tetragonal CaGeRh₂ (P4/mmm, no. 123) by ML-r²SCAN -> interband ε2 (0.75 eV) 32.3
monoclinic As₂IrRhTi₂ (Pm, no. 6), point defect S_As by ML-r2SCAN with HSE06 band edges (remark: further charges may be stable) -> transition level below conduction band (0/-1) 0.08 eV
orthorhombic AlRh₂Zn₃ (Cmmm, no. 65) by ML-r²SCAN -> interband ε2 (0.75 eV) 33.3
tetragonal Pd₂PtRu (P4/mmm, no. 123) by ML-r²SCAN -> interband ε2 (0.5 eV) 206
orthorhombic BaPdTi (Cmcm, no. 63) by ML-r2SCAN+rVV10 -> reflectance (633 nm) 49.8 %
Ca5Y6O14 (Cmc21) by ML-r²SCAN -> largest thickness coupling k2 0.24 %
tetragonal PdS₂Ti₉Y₂ (P4/nmm, no. 129) by ML-r²SCAN -> highest plasma frequency 2.97 eV
hexagonal IrNb₂RhSnV₂ (P6₃/mmc, no. 194) by ML-r²SCAN -> magnetic moment 0.000 μB per atom